# A fitted model's guesses for real and hypothetical materials (not calculations)

[an ML model of a dielectric-dependent hybrid+SOC] PbSnO3/BaTiO3, strained to LaScO3 (001) (remark: this method failed a lab check): valence band step from the second layer to the first layer = 0.23 eV
[ML-HSE06+SOC] In0.375Al0.625As0.625P0.375/AlAsP (P fraction 0.1875), strained to ZnSe (110) (remark: this method failed a lab check): valence band step from the second layer to the first layer = 0.26 eV
[ML-r2SCAN with HSE06's shift] non-crystalline 81ZrO2–11GeO2–8BaO (mol%) (remark: a learned potential made the glass; this method failed a lab check): predicted optical band gap (Tauc) = 5.17 eV
[ML-r2SCAN+rVV10] VSe2Br2 (2L) (remark: this method failed a lab check): work of adhesion = 0.229 J m-2
[ML-G0W0 with spin-orbit coupling] Ir(N3)3 (space group P-1, no. 2): predicted band gap = 3.32 eV
[ML-r2SCAN+rVV10] Zn12Si2Ge6Te3O (space group P4/nmm): average linear thermal expansion coefficient at room temperature = 11.6 ×10⁻⁶ K⁻¹
[ML-r2SCAN+rVV10] Al5In3Ga2P10 (space group P-42m, no. 111), Al and In on each other's sites, charge: 0: defect formation energy E_form of a closely spaced antisite pair = -0.12 eV
[ML-r2SCAN+rVV10] AgSnGaSe3 (space group Pnma, no. 62): B0 = 31.7 GPa
[ML-r2SCAN with HSE06 band edges] C15H12O2 (space group P2_1, no. 4), Cr substituting for C (Cr_C) (remark: further charges may be stable): (+1/0) level relative to the valence band maximum = 1.15 eV
[ML-r2SCAN+U] Sr2Ni(AsO4)2 (space group Pmma): mh = 7.4 mₑ
[ML-HSE06] PbAu3O6 (space group R-3): predicted band gap = 0.26 eV
[ML-r2SCAN+rVV10] DyLuO3 (space group Pnma, no. 62): static dielectric constant = 29.8